Properties predicted by machine learning for materials that may not exist (not first-principles results).

Task: estimate the ML-r²SCAN result for silicon scandium titanium oxynitride glass (Sc/(Si+Sc+Ti) = 0.07, Ti/(Si+Sc+Ti) = 0.05, N/(N+O) = 0.39) (remark: a learned potential made the glass).
Answer: per-atom formation energy -2.15 eV atom⁻¹

Task: estimate the ML-r2SCAN with hybrid band edges result for GaN with an a-PTaO5 overlayer (remark: a learned potential made the glass; this method failed a lab check).
Answer: CBO (PTaO5 relative to GaN) 2.06 eV

Q: What does ML-HSE give for a cubic MgBe3Te4(221) slab in P-43m (from the bulk band edges)?
A: The ionization potential is 5.84 eV.

Task: estimate the ML-r²SCAN result for Si and Pd on each other's sites in SrPd4Si12 in Im-3 (charge: 0).
Answer: energy cost of swapping two nearby atoms 1.04 eV